Surrogate-model predictions

Q: What does estimated r2SCAN+rVV10 give for Pa-3 ZnSe2(100) on R-3m AgScO2(01-12)?
A: The work of separation is 0.61 J/m².

Task: estimate the estimated r2SCAN+rVV10 result for the NiB (010)/KHoS₂ (10-14) interface (remark: this method failed a lab check: work of separation).
Answer: work of separation 1.02 J/m²

Q: What does estimated r2SCAN+rVV10 give for Fm-3m Rh(111) on Cmcm Fe3Al2Si4(001)?
A: The work of separation is 5.06 J/m².

Task: estimate the estimated r2SCAN+rVV10 result for the Mo₂N (101)/Sn (100) interface.
Answer: work of separation 3.33 J/m²

Task: estimate the estimated r2SCAN+rVV10 result for the Ho (0001)/Ba₃Nb₂O₈ (0001) interface (remark: this method failed a lab check: work of separation).
Answer: work of separation 1.2 J/m²

Q: What does estimated r2SCAN+rVV10 give for the Zn₂SnO₄ (100) [spinel (110)]/AlSb (110) interface?
A: The work of separation is 1.72 J/m².

Q: What does estimated r2SCAN+rVV10 give for the V₃B₂ (100)/YGe₃ (001) interface?
A: The work of separation is 3.22 J/m².

Task: estimate the estimated r2SCAN+rVV10 result for the Nb₃Au (110)/MgPd (110) interface.
Answer: work of separation 2.99 J/m²

Q: What does estimated r2SCAN+rVV10 give for a film of K (110) on TaB (101) (CrB structure) (remark: this method has passed no lab check, and failed one on pairs that react)?
A: The work of separation is 1.04 J/m².

Task: estimate the estimated r2SCAN+rVV10 result for P63/mcm Ta5N6(10-10) on Pnma NiGe(011).
Answer: work of separation 2.71 J/m²

Q: What does estimated r2SCAN+rVV10 give for the RbLaO₂ (0001)/Si (100) interface?
A: The work of separation is 0.57 J/m².

Task: estimate the estimated r2SCAN+rVV10 result for a film of Pt (001) on GeO₂ (101) (rutile structure) (remark: this method failed a lab check: a work of adhesion's change between two substrates).
Answer: work of separation 1.68 J/m²